C9H9BrFeN5 (P-1) / ML-r²SCAN+rVV10 / mean electron mass 16.2 m_e
crystalline RuTa on an a-Al2O3 substrate / ML-r²SCAN (remark: a learned potential made the glass) / unrelaxed work of separation 3.14 J/m²
SrCuMnSe3 (Cmcm), (110) surface / ML-r²SCAN / work function 5.12 eV
4H SiC (11-20)/Hf5Te4 (110) / ML-r²SCAN+rVV10 (remark: this method failed a lab check) / work of separation 1.56 J/m²
NbV on amorphous SiO2 / ML-r²SCAN (remark: a learned potential made the glass; this method failed a lab check) / effective work function 3.93 eV
Ta4TlTe2 (#139) / ML-r²SCAN / energy of formation -0.14 eV/atom
ZnInVO4 (#12) / ML-r²SCAN+U / hole mass 6.6 m_e
75SiO2·19.4Li2O·5.6B2O3 glass / ML-r²SCAN+rVV10 (remark: a learned potential made the glass) / density 2.28 g/cm³
Sc4HgIrO8 (Cmm2) / ML-r²SCAN / static permittivity 21.3
BeAu on 4H-SiC(000-1) / ML-r²SCAN / interface energy 1.55 J/m²
film of Nb2AlC on c-BN (110) / ML-r²SCAN with HSE06 band edges (remark: this method failed a lab check) / electron barrier 3.06 eV
amorphous Al51La29Si20 oxide / ML-r²SCAN+rVV10 (remark: a learned potential made the glass) / Young's modulus 95 GPa
ordered ZrSe0.5S1.5 (#12), As incorporated on the S sublattice / ML-r²SCAN+rVV10 with HSE06 band edges (remark: further charges may be stable) / transition level above valence band (0/-1) 0.53 eV
BaSrNi4V4O16 (I-42d) / ML-r²SCAN / mean electron mass 11.5 m_e
Na2CaMgBi2 (Pmc21), (100) surface, from the bulk band edges / ML-HSE06 / ionization energy 2.78 eV
SrMg3Si2 (C2/m) / ML-r²SCAN / shear modulus 34.4 GPa
IrO2 (110)/1L WSSe (S side down) junction / ML-r²SCAN+rVV10 / unrelaxed work of separation 0.54 J/m²
CsSn7Se14 (R-3) / ML-r²SCAN / phonon-limited resistivity at 300 K 136 μΩ cm
Ca2Mn9Ga2O20 (#15), (1 1 1) surface, from the bulk band edges / ML-r²SCAN+U / ionization energy 5.21 eV
Zr on O-terminated diamond(111) / ML-r²SCAN with HSE06 band edges (remark: this method failed a lab check) / electron barrier 3.89 eV
film of NbB2 on 6H-SiC (000-1) / ML-r²SCAN with HSE06 band edges (remark: this method failed a lab check) / electron barrier 0.28 eV
La3Zn3Si (#44) / ML-r²SCAN / predicted band gap 0.00 eV
SrIn2O4 (strontium indium oxide) (#227) / ML-HSE06 / electronic permittivity 3.54
GeSF2 (#29) / ML-HSE06 / electronic permittivity 2.67
YPtCuAl (P3) / ML-r²SCAN / predicted band gap 0.00 eV
Ba2H3Cl (P-3m1), (10-11) surface / ML-r²SCAN / ionization energy 4.22 eV
Mg3Bi2Ni2 (#65) / ML-r²SCAN / bulk modulus 57 GPa
Ti (titanium) (#194), dilute Cu dopant / ML-r²SCAN / heat of solution from its element 0.38 eV
Ho3TlCu2O9 (Imma) / ML-r²SCAN+U / energy of formation -2.32 eV/atom
Ge5As19Se41S35 glass / ML-r²SCAN+rVV10 (remark: a learned potential made the glass) / Young's modulus 12.5 GPa
90.1SiO2·4.7B2O3·5.2GeO2 glass / ML-r²SCAN (remark: a learned potential made the glass) / static dielectric constant 3.77
Al7N6 (P3m1) / ML-r²SCAN / bulk modulus 187 GPa